Predictions of a model fitted to DFT (not calculations):

HgCd4Te5 [R3m], at 300 K by ML-r²SCAN+rVV10 → isotopically pure κ_ph 1.32 W/(m·K)
Eu2GeS4 [P21/m] by ML-r²SCAN → direction-averaged phonon thermal conductivity of the isotopically pure crystal at room temperature from the Boltzmann transport equation with r2SCAN 1.18 W/(m·K)
Cs5Sc3U3Se2S21 [C2/m, no. 12], at 300 K by ML-r²SCAN+rVV10 → isotopically pure κ_ph 0.88 W/(m·K)
calcium cadmium phosphide (Ca2CdP2) [Cmc21, no. 36], at 300 K by ML-r²SCAN → isotopically pure κ_ph 2.46 W/(m·K)
InSiSbO6 [P-31c, no. 163], at 300 K by ML-r²SCAN → isotopically pure κ_ph 17.4 W/(m·K)
platinum selenide (PtSe2) [P63mc, no. 186], at 300 K by ML-r²SCAN+rVV10 → isotopically pure κ_ph 43 W/(m·K)
Mg2SnGeP4 [I-4] by ML-r²SCAN → direction-averaged phonon thermal conductivity of the isotopically pure crystal at room temperature from the Boltzmann transport equation with r2SCAN 19.8 W/(m·K)
CaYAlSiO6 [Pc, no. 7] by ML-r²SCAN → direction-averaged phonon thermal conductivity of the isotopically pure crystal at room temperature from the Boltzmann transport equation with r2SCAN 7.3 W/(m·K)
Al2In2Se4S [P2, no. 3] by ML-r²SCAN+rVV10 → direction-averaged phonon thermal conductivity of the isotopically pure crystal at room temperature from the Boltzmann transport equation with r2SCAN 3.5 W/(m·K)
radium hafnium oxide (Ra3Hf2O7) [P-3m1, no. 164], at 300 K by ML-r²SCAN+U → isotopically pure κ_ph 4.2 W/(m·K)
LiSr2B5O10 [Pccm, no. 49], at 300 K by ML-r²SCAN → isotopically pure κ_ph 2.79 W/(m·K)
MgSiAsP [I212121, no. 24] by ML-r²SCAN → direction-averaged phonon thermal conductivity of the isotopically pure crystal at room temperature from the Boltzmann transport equation with r2SCAN 18.1 W/(m·K)
sodium zinc aluminum telluride (NaZn2AlTe4) [I-4, no. 82], temperature: 300 by ML-r²SCAN → direction-averaged phonon thermal conductivity of the isotopically pure crystal at room temperature from the Boltzmann transport equation with r2SCAN 2.50 W/(m·K)
KRu(SO4)2 [C2/m, no. 12], at 300 K by ML-r²SCAN → isotopically pure κ_ph 1.76 W/(m·K)
lithium lutetium gallium fluoride (LiLuGa2F10) [P-1, no. 2], temperature: 300 by ML-r²SCAN → direction-averaged phonon thermal conductivity of the isotopically pure crystal at room temperature from the Boltzmann transport equation with r2SCAN 2.61 W/(m·K)
BaHgMnS3 [Cmcm], at 300 K by ML-r²SCAN → isotopically pure κ_ph 0.86 W/(m·K)
magnesium beryllium telluride (MgBe4Te5) [P-4m2, no. 115], temperature: 300 by ML-r²SCAN+rVV10 → direction-averaged phonon thermal conductivity of the isotopically pure crystal at room temperature from the Boltzmann transport equation with r2SCAN 27.6 W/(m·K)
lithium barium silver telluride (Li3Ba2AgTe4) [Pmc21, no. 26] by ML-r²SCAN → direction-averaged phonon thermal conductivity of the isotopically pure crystal at room temperature from the Boltzmann transport equation with r2SCAN 0.91 W/(m·K)
AlInPN [I-42d, no. 122], temperature: 300 by ML-r²SCAN+rVV10 → direction-averaged phonon thermal conductivity of the isotopically pure crystal at room temperature from the Boltzmann transport equation with r2SCAN 40 W/(m·K)
gallium chloride (GaCl4) [C2/m, no. 12], temperature: 300 by ML-r²SCAN+rVV10 → direction-averaged phonon thermal conductivity of the isotopically pure crystal at room temperature from the Boltzmann transport equation with r2SCAN 0.76 W/(m·K)
Mg11BeSi12As24 [P1, no. 1], temperature: 300 by ML-r²SCAN → direction-averaged phonon thermal conductivity of the isotopically pure crystal at room temperature from the Boltzmann transport equation with r2SCAN 15.8 W/(m·K)
Cs2Cd4ZnSnS8 [C2/c, no. 15], temperature: 300 by ML-r²SCAN+rVV10 → direction-averaged phonon thermal conductivity of the isotopically pure crystal at room temperature from the Boltzmann transport equation with r2SCAN 0.51 W/(m·K)
Y6Rh2NO14 [Pna21, no. 33], at 300 K by ML-r²SCAN → isotopically pure κ_ph 2.84 W/(m·K)
Li2Si3GeN6 [Cmc21] by ML-r²SCAN → direction-averaged phonon thermal conductivity of the isotopically pure crystal at room temperature from the Boltzmann transport equation with r2SCAN 45 W/(m·K)